Approximate values from a learned model:

With ML-r²SCAN+U, we obtain for ZrMoO4 (space group I41/amd) a mean linear thermal expansion at 300 K of 6.9 ppm/K.

With ML-DFT (r2SCAN), we obtain for Sr3Ni2In3 (space group C2/m) a bulk modulus of 39.5 GPa.

With ML-DFT (r2SCAN), we obtain for Mg in Al at 400 K a free energy of segregation to grain boundaries of -0.35 eV.

With ML-r²SCAN+rVV10 with HSE06 band edges, we obtain for platinum(001) on top of YLF(112) (scheelite structure) an electron barrier of 5.13 eV.

Calculations on CuSc5Se8 (space group P-42m) with ML-r²SCAN+rVV10 yield a formation energy of -1.72 eV per atom.

With ML-DFT (r2SCAN), we obtain for PdBi3 (space group P-4n2) a shear modulus of 14.3 GPa.

Calculations on the Ti2AlN/Ga2AsSb(001) interface with ML-DFT (r2SCAN) yield an interface energy of -0.35 J/m².

Calculations on CsK2LiBr4 (space group Pmn21) with ML-r²SCAN+rVV10 (remark: without LO-TO splitting) yield a highest zone-center phonon of 292 cm⁻¹.

With ML-DFT (r2SCAN), we obtain for a (012)-oriented surface of Y2RhSi3 (space group Fmmm) a surface energy of 1.43 J/m².

Calculations on Rh2ZrGa (space group Fm-3m) with ML-DFT (r2SCAN) yield a plasma frequency of 4.25 eV.

With ML-r²SCAN+rVV10, we obtain for C18H14Cl2N2Zn (space group P-1) a predicted band gap of 2.49 eV.

With ML-DFT (r2SCAN), we obtain for Zr4Sc4CoPt4Rh3 (space group P2/m) a formation energy of -0.98 eV per atom.

Calculations on CaSr2IrO5 (space group Immm) with ML-DFT (r2SCAN) yield a predicted band gap of 0.00 eV.

With ML-r²SCAN+rVV10 with HSE06 band edges, we obtain for F-43m AlSb(110) on Pa-3 RuTe2(110) a valence offset (film less substrate) of 0.50 eV.

With ML-DFT (r2SCAN), we obtain for NaW2Te4 (space group C2/m) a bulk modulus of 35.6 GPa.

Calculations on CdIn4Sb4S (space group R3m) with ML-r²SCAN+rVV10, quasi-harmonic to first order yield a mean linear thermal expansion at 300 K by r2SCAN of 5.4 10⁻⁶/K.